Task: estimate the ML-r2SCAN+rVV10 result for CuPr₅CdW₂O₁₃Cl₅(100) surface (space group P1̄, #2) (remark: 4f levels left out).
Answer: valence band maximum below the vacuum level 6.68 eV

Task: estimate the ML-r2SCAN result for SrBaF₄(100) surface (space group C2/c, #15).
Answer: valence band maximum below the vacuum level 7.43 eV

Task: estimate the ML-optB86b-vdW result for the (20-1) surface of SnGe2Te3 (space group C2/m).
Answer: valence band maximum below the vacuum level 4.38 eV

Task: estimate the ML-r2SCAN result for Sn₄Se₅S₅(100) surface (space group C2/m, #12).
Answer: valence band maximum below the vacuum level 6.03 eV

Task: estimate the ML-r2SCAN result for BiAlO₃(111) surface (space group C2/c, #15).
Answer: valence band maximum below the vacuum level 5.76 eV

Q: What does ML-r2SCAN+rVV10 give for YGaTe₃(001) surface (space group P2₁/m, #11)?
A: The valence band maximum below the vacuum level is 5.61 eV.

Task: estimate the ML-r2SCAN+rVV10 result for calcium nitride fluoride(001) surface (space group I4₁/amd, #141).
Answer: valence band maximum below the vacuum level 2.91 eV

Q: What does ML-r2SCAN+rVV10 give for Sr₂NbMoO₆(310) surface (space group C2/m, #12)?
A: The valence band maximum below the vacuum level is 3.71 eV.

Task: estimate the ML-r2SCAN result for KTb₂CuS₄(130) surface (space group Cmcm, #63) (remark: 4f levels left out).
Answer: valence band maximum below the vacuum level 4.39 eV

Q: What does ML-r2SCAN give for bromine pentafluoride(120) surface (space group I4, #79)?
A: The valence band maximum below the vacuum level is 9.61 eV.

Q: What does ML-r2SCAN give for MgCd₃S₄(001) surface (space group P4̄m2, #115)?
A: The valence band maximum below the vacuum level is 6.12 eV.

Q: What does ML-r2SCAN give for the (100) surface of CsLi2TaSe4 (space group Ama2)?
A: The valence band maximum below the vacuum level is 5.06 eV.

Task: estimate the ML-r2SCAN result for K₄Na₂Y₂TaF₁₇(100) surface (space group P2₁/c, #14).
Answer: valence band maximum below the vacuum level 7.32 eV

Q: What does ML-r2SCAN give for Co₆TeO₁₂(201) surface (space group C2/m, #12)?
A: The valence band maximum below the vacuum level is 6.27 eV.

Task: estimate the ML-r2SCAN+rVV10 result for the (114) surface of SrAlZn3AgS6 (space group I4/mmm).
Answer: valence band maximum below the vacuum level 5.40 eV

Q: What does ML-r2SCAN give for Zn₄SeS₃(112̄0) surface (space group R3m, #160)?
A: The valence band maximum below the vacuum level is 6.13 eV.

Task: estimate the ML-r2SCAN result for bismuth arsenate(100) surface (space group I4₁/amd, #141).
Answer: valence band maximum below the vacuum level 7.70 eV

Q: What does ML-r2SCAN+rVV10 give for strontium fluorochloride(102) surface (space group P4/nmm, #129)?
A: The valence band maximum below the vacuum level is 6.82 eV.

Task: estimate the ML-r2SCAN result for Ac₂ScAlO₆(111) surface (space group C2/m, #12).
Answer: valence band maximum below the vacuum level 5.86 eV

Q: What does ML-r2SCAN+rVV10 give for Ca₃Pd₃(BO₃)₄(110) surface (space group P4̄3m, #215)?
A: The valence band maximum below the vacuum level is 4.77 eV.

Task: estimate the ML-r2SCAN result for barium manganite(101̄0) surface (space group P6₃cm, #185).
Answer: valence band maximum below the vacuum level 4.04 eV

Task: estimate the ML-r2SCAN+U result for Cs₂BaFeI₅F(205) surface (space group Cm, #8).
Answer: valence band maximum below the vacuum level 5.28 eV

Q: What does ML-r2SCAN give for Fe₁₉Ni₁₉O₃₉(102̄) surface (space group P2₁, #4)?
A: The valence band maximum below the vacuum level is 3.87 eV.

Task: estimate the ML-r2SCAN+D4 result for LiSbTe₂(001) surface (space group Pnma, #62).
Answer: valence band maximum below the vacuum level 5.18 eV